Calculated results with some random noise added

CdTe (cadmium telluride), hydrogen-indium pair (H_i–In_Cd) by approximate hybrid DFT (HSE06) => pair binding energy (In_Cd[1+] + H_i[1+] ⇌ (In_Cd–H_i)[2+], positive = bound) -0.53 eV
alpha-quartz SiO2 [P3221], C on O's site next to P on Si's site by approximate hybrid DFT (HSE06) => pair binding energy (neutral defects, positive = bound) 4.12 eV
monoclinic Ga2O3, lithium-chlorine pair (Li_Ga–Cl_O) by approximate hybrid DFT (HSE06) => (0/1+) level relative to the valence band maximum 1.45 eV
bixbyite In2O3 [Ia-3, #206], fluorine-vacancy pair (F_i–V_In) by approximate hybrid DFT (HSE06) (remark: v_In–F_i(0) can rearrange into a lower defect; the host may rearrange around v_In–F_i(0); v_In–F_i can rearrange into a lower defect; F_i can rearrange into a lower defect) => pair binding energy (neutral defects, positive = bound) 0.86 eV
HfZrO4 [Pc], Y on Zr's site next to a vacancy of O, an ordered alloy by approximate hybrid DFT (HSE06) => (3−/1−) level relative to the valence band maximum 5.02 eV
monoclinic ZrO2, hydrogen-strontium pair (H_i–Sr_Zr) by approximate hybrid DFT (HSE06) => pair binding energy (Sr_Zr[2−] + H_i[1+] ⇌ (Sr_Zr–H_i)[1−], positive = bound) 0.91 eV
θ-Al2O3 [C2/m, #12], vacancy-mediated calcium diffusion on the aluminum sublattice, net charge -4 by approximate DFT (r2SCAN) (remark: r2SCAN's barrier changed by +0.33 eV from the smaller supercell to the larger, so it may not be converged in the cell's size) => migration barrier along [0 1 0] 3.41 eV
tetragonal TiSrO3 [I4/mcm, #140], Ru_i diffusion, singly positive, unpaired electrons: 1 by approximate DFT (r2SCAN) (remark: The search reached its limit of time before it had tried every likely hop, so a lower path is likelier than usual; The lowest form's or the saddle's largest moves, in the smaller cell and then in HSE06, add up to over 0.8 Å, so HSE06's value is less sure) => E_mig for 3D diffusion 1.98 eV
zircon-type HfSiO4 [I4_1/amd, #141], Br_i diffusion, singly positive by approximate DFT (r2SCAN) => migration barrier along [0 0 1] 0.49 eV
Si, selenium-bismuth pair (Se_Si–Bi_Si) by approximate hybrid DFT (HSE06) => pair binding energy (neutral defects, positive = bound) 1.09 eV
AlAs (aluminum arsenide), hydrogen-vacancy pair (H_i–V_As) by approximate hybrid DFT (HSE06) => pair binding energy (V_As[1+] + H_i[1+] ⇌ (V_As–H_i)[2+], positive = bound) 1.53 eV
MgO (magnesium oxide), vacancy-mediated carbon diffusion on the oxygen sublattice, doubly negative by approximate hybrid DFT (HSE06) => E_mig for 3D diffusion 5.1 eV
rhombohedral TaLiO3 [R3c, #161], Ge_i diffusion, net charge +4 by approximate hybrid DFT (HSE06) => E_mig for 3D diffusion 2.81 eV
AlN (aluminum nitride), nitrogen-yttrium pair (N_i–Y_Al) by approximate hybrid DFT (HSE06) => (1−/0) level relative to the valence band maximum 2.63 eV
Ge, gallium–vacancy pair (V_Ge–Ga_Ge) by approximate hybrid DFT (HSE06) => (2−/1−) level relative to the valence band maximum 0.56 eV
CaF2 (calcium fluoride) [Fm-3m, #225], oxygen-sodium pair (O_F–Na_Ca) by approximate hybrid DFT (HSE06) (remark: the host may rearrange around O_F(+2)) => pair binding energy (Na_Ca[0] + O_F[2+] ⇌ (Na_Ca–O_F)[2+], positive = bound) 1.64 eV
polar orthorhombic HfO2 [Pca2_1, #29], fluorine-carbon pair (F_O–C_O) by approximate hybrid DFT (HSE06) => pair binding energy (C_O[3+] + F_O[1+] ⇌ (C_O–F_O)[4+], positive = bound) -0.11 eV
beta-Si3N4 [P6_3/m, #176], oxygen-magnesium pair (O_N–Mg_Si) by approximate hybrid DFT (HSE06) (remark: the host may rearrange around Mg_Si–O_N(-3)) => (3−/1−) level relative to the valence band maximum 5.37 eV
Cu2O [Pn-3m], Mg on Cu's site next to N on O's site by approximate hybrid DFT (HSE06) (remark: Mg_Cu–N_O(0) has rearranged away from the named sites) => pair binding energy (neutral defects, positive = bound) 2.79 eV
2H-MoS2 [P63/mmc], vacancy of S next to a vacancy of S by approximate hybrid DFT (HSE06) => pair binding energy (neutral defects, positive = bound) -0.37 eV
zinc-blende SiGe [F-43m], C on Si's site next to a vacancy of Ge, an ordered alloy by approximate hybrid DFT (HSE06) (remark: C_Si–v_Ge(0) can rearrange into a lower defect; C_Si(0) can rearrange into a lower defect; v_Ge(0) can rearrange into a lower defect) => pair binding energy (C_Si[0] + V_Ge[0] ⇌ (C_Si–V_Ge)[0], positive = bound) 0.13 eV
GaP (gallium phosphide), vacancy-oxygen pair (V_Ga–O_P) by approximate hybrid DFT (HSE06) (remark: v_Ga can rearrange into a lower defect) => pair binding energy (Fermi energy at the conduction band edge, positive = bound) 0.5 eV
ZnO (zinc oxide), vacancy-nitrogen pair (V_Zn–N_O) by approximate hybrid DFT (HSE06) (remark: N_O–v_Zn can rearrange into a lower defect) => pair binding energy (N_O[0] + V_Zn[2−] ⇌ (N_O–V_Zn)[2−], positive = bound) 0.8 eV
2H-WS2 [P63/mmc], N on S's site next to O on S's site by approximate hybrid DFT (HSE06) => pair binding energy (Fermi energy at mid-gap, positive = bound) -0.16 eV
ZrSiO4 [I41/amd], F on O's site next to interstitial H by approximate hybrid DFT (HSE06) => (2−/1−) level's depth below the conduction band minimum 0.03 eV
GaN (gallium nitride), vacancy-carbon pair (V_Ga–C_Ga) by approximate hybrid DFT (HSE06) => pair binding energy (C_Ga[1+] + V_Ga[0] ⇌ (C_Ga–V_Ga)[1+], positive = bound) 1.36 eV
NiSi [Pnma], Al migration by the vacancy mechanism, orthorhombic, on Ni's site, paired with a vacancy of Ni by approximate DFT (r2SCAN) => migration barrier along [0 1 0] 2.43 eV
bixbyite Y2O3, nitrogen-calcium pair (N_O–Ca_Y) by approximate hybrid DFT (HSE06) => pair binding energy (neutral defects, positive = bound) 1.51 eV
4H-SiC [P63mc], Mg on Si's site next to P on Si's site by approximate hybrid DFT (HSE06) => pair binding energy (Mg_Si[2−] + P_Si[1+] ⇌ (Mg_Si–P_Si)[1−], positive = bound) 0.56 eV
InGaZnO4 (indium gallium zinc oxide) [P2/m, #10], nitrogen-magnesium pair (N_O–Mg_Zn), modeled as an ordered alloy by approximate hybrid DFT (HSE06) => pair binding energy (Fermi energy at mid-gap, positive = bound) -0.22 eV
Ru [P63/mmc], Zn migration by the vacancy mechanism, hcp, on Ru's site, paired with a vacancy of Ru by approximate DFT (r2SCAN) => E_mig for 3D diffusion 2.32 eV
rock salt TiC [Fm-3m, #225], vacancy-mediated gold diffusion on the titanium sublattice by approximate DFT (r2SCAN) (remark: The search reached its limit of time before it had tried every likely hop, so a lower path is likelier than usual; The C atoms round a vacancy of Ti can bond to each other in many ways, of which a search meets only some) => E_mig for 3D diffusion 6.2 eV